Estimated by a model fitted to DFT

At the surrogate r²SCAN+rVV10 level, P6/mmm HfB2(11-20) on Fd-3m LaRh2(100) shows a separation work of 4 J/m^2.

At the surrogate r²SCAN+rVV10 level, the PbTe(110)/CuGaS2(110) interface shows a separation work of 0.46 J/m^2.

At the surrogate r²SCAN+rVV10 level, Pnma Nb2C(100) on Fm-3m KCl(100) (remark: this method failed a lab check: work of separation) shows a separation work of 0.59 J/m^2.

At the surrogate r²SCAN+rVV10 level, the PdAs2(111)/TeO3(0001) interface (remark: this method failed a lab check: work of separation) shows a separation work of 2.3 J/m^2.

At the surrogate r²SCAN+rVV10 level, the TbMg(111)/TbHg(110) interface shows a separation work of 1.94 J/m^2.

According to surrogate r²SCAN+rVV10, the In(001)/TiRe(110) interface has a separation work of 2.9 J/m^2.

At the surrogate r²SCAN+rVV10 level, the La10Si8O3(10-10)/Ag(100) interface shows a separation work of 1.77 J/m^2.

According to surrogate r²SCAN+rVV10, the MoP2(010)/Ni3Sn4(100) interface has a separation work of 2.48 J/m^2.

At the surrogate r²SCAN+rVV10 level, Pm-3m YbHg(110) on P4/mmm TaRu(110) shows a separation work of 2.87 J/m^2.

At the surrogate r²SCAN+rVV10 level, P-31c Ti3O(10-10) on C2/m Lu2Si2O7(110) (remark: this method failed a lab check: work of separation) shows a separation work of 1.67 J/m^2.

At the surrogate r²SCAN+rVV10 level, the hexagonal CdSe(11-20)/Xe(110) interface shows a separation work of 0.16 J/m^2.

According to surrogate r²SCAN+rVV10, Fm-3m VN(100) on F-43m YPtSb(100) (remark: this method failed a lab check: work of separation) has a separation work of 1.55 J/m^2.